Estimates, from a fitted model

ML-estimated bulk modulus [GPa]
Mg0.49Fe0.2415Mn0.2415Ti0.027O = 150
VTiMo = 175
Y0.7Er0.3Au4 = 129
SnIn2S4 = 46.9
OOs4Sb12 = 110
Na6GaAlF12 = 49.2
Ti0.13Zr0.87 [P6_3/mmc, no. 194] = 91
Al1.22Pt2.78 = 233
Ba0.92Ni4Sb8.53Sn3.47 = 78
Cd0.85Hg0.15Cr2Se4 = 79
PPt2 [P-62m, no. 189] = 204
KCoSi2S6 = 27.4